Rough figures, taken from calculations and perturbed at random

Within approximate HSE06, Hf substituting for Zr paired with Hf replacing a Zr atom in monoclinic ZrO2 (P21/c) is found to have a complex binding energy with E_F at mid-gap of -0.03 eV.

A N_O substitution paired with niobium in place of one hafnium atom in monoclinic HfO2 (P21/c) was studied in approximate HSE06, where its reaction energy gain for N_O(-1) + Nb_Hf(-1) → N_O–Nb_Hf(-2) equals -0.01 eV.